Approximate values: calculated results with some random noise added.

We report the approximate r2SCAN migration barrier within the (0 0 1) plane for migration of the cobalt interstitial in GaN (q=+1, unpaired electrons: 2) as 0.8 eV.
For a system consisting of vacancy-assisted diffusion of substitutional chlorine on oxygen sites in hexagonal La$_2$O$_3$ (P-3m1, q=+1) (remark: If the spin changes on the way, to 2 unpaired electrons, the barrier in r2SCAN could be as low as 2.40 eV; If the spin changes on the way, to 2 unpaired electrons, the barrier in HSE06 could be as low as 2.57 eV), the approximate HSE06 migration barrier within the (0 0 1) plane is 2.8 eV.
Property: E$_{mig}$ for 3D diffusion; system: migration of the hydrogen interstitial in GaSb (q=-1); approximate HSE06 value: about 0.81 eV.
Approximate HSE06 puts the [0 0 1] migration barrier for migration of the chromium interstitial in β-Si$_3$N$_4$ (P6$_3$/m, q=+2, unpaired electrons: 4) at about 0.62 eV.
Property: E$_{mig}$ for 3D diffusion; system: Be migration by the interstitial mechanism in InP (F-43m, zinc-blende, charge +2); approximate HSE06 value: about 1.03 eV.
Entry for migration of the nitrogen interstitial in monoclinic ZrO$_2$ (P2$_1$/c, q=-3) (remark: The r2SCAN search in 96 sites also met a path whose top is at only about 1.2 eV): approximate r2SCAN migration barrier within the (1 0 0) plane = 2.63 eV.
At the approximate HSE06 level, the migration barrier within the (0 0 1) plane for vacancy-assisted diffusion of substitutional boron on aluminum sites in AlN (q=-3) is about 2.23 eV.
If you need the migration barrier within the (0 0 1) plane for N migration by the vacancy mechanism in SiC (P63mc, 4H, on C's site, paired with a vacancy of C, charge +2, unpaired electrons: 1), approximate HSE06 gives 4.69 eV.
The approximate HSE06 functional places the [0 1 0] migration barrier for vacancy-assisted diffusion of substitutional zirconium on gallium sites in β-Ga$_2$O$_3$ (C2/m, q=-2) (remark: r2SCAN's barrier changed by -0.36 eV from the smaller supercell to the larger, so it may not be converged in the cell's size) at 1.6 eV.
Note on vacancy-assisted diffusion of substitutional aluminum on nickel sites in orthorhombic NiSi (Pnma): [0 1 0] migration barrier with approximate r2SCAN is 2.3 eV.
The approximate r2SCAN E$_{mig}$ for 3D diffusion for vacancy-assisted diffusion of substitutional tantalum on nickel sites in fluorite-type NiSi$_2$ (Fm-3m) (remark: In r2SCAN the search met a form with two or more host atoms on other elements' sites, 1.7 eV under the path's top) is 2.60 eV.
With the approximate HSE06 functional, the [0 0 1] migration barrier for Ta migration by the interstitial mechanism in HfSiO4 (I41/amd, zircon-type, charge +5) works out to about 1.3 eV.
We consider migration of the carbon interstitial in α-quartz SiO$_2$ (P3$_2$21, q=0) (remark: The r2SCAN search in 72 sites also met a path whose top is at only about 2.5 eV; The lowest form's or the saddle's largest moves, in the smaller cell and then in HSE06, add up to over 0.8 Å, so HSE06's value is less sure), for which the approximate r2SCAN E$_{mig}$ for 3D diffusion is about 3.51 eV.
